Estimates, from a fitted model

For each compound: ML-estimated band-gap energy [electron volts]; ML-estimated ΔH_f [eV per atom]; ML-estimated thermal conductivity [W/(m K)]; ML-estimated Debye θ [K]; ML-estimated Young modulus [GPa]
MgSe2 = 2.50, -1.0, 2.87, 300, 78
Sr3N2 = 0.99, -0.70, 2.41, 292, 69
CuRb4Sb2F12 (C2/m) = 2.53, -2.6, 0.88, 212, 32
BaCsF3 = 9.84, -3.6, 1.55, 220, 42
CoIn1.5Ga0.5S4 = 1.49, -0.73, 2.26, 264, 66
K0.2Rb0.6Fe1.6Se2 = 0.68, -0.73, 1.58, 175, 28
Cs2SnBr5.2Cl0.8 = 3.07, -1.5, 0.494, 116, 15
ZnSrSeO = 3.07, -2.0, 2.43, 286, 78
In0.6P0.5Ga0.5As0.4 = 1.32, -0.38, 5.5, 297, 90
Ta2Na4S11 = 2.33, -1.0, 1.36, 215, 30
Sn3Ir2O3 = 0.87, -1.1, 9.0, 284, 160
BaAg2Sn0.9Al0.1S4 = 1.84, -0.9, 0.52, 195, 42
SeGe3P3 = 1.53, -0.20, 3.31, 302, 66
Rb3CrCS8 (Cm) = 1.81, -0.80, 0.78, 189, 20
BaCdSnSe4 = 2.22, -1.1, 0.72, 174, 38
Mg0.2Ni0.8F2 = 5.73, -2.6, 5.3, 492, 120
Al4Mn3Rb3P9C12 = 2.02, -0.01, 3.66, 259, 39
Ta2Rb2SiSe4O16 = 4.38, -2.0, 1.48, 300, 67
Ce3N4 (R-3m) = 1.50, -1.6, 4.72, 369, 160
Bi0.85Dy0.15VO4 (I41/amd) = 2.72, -2.1, 2.03, 313, 90
CdTeH10C3N2 = 2.93, -0.12, 1.50, 230, 16
V1.3As0.7O3 = 0.70, -2.2, 3.51, 441, 120
Pt0.97O0.04S1.96 = 0.92, -0.36, 55, 247, 90
Ga2Si2O7 = 6.38, -2.7, 7.9, 613, 200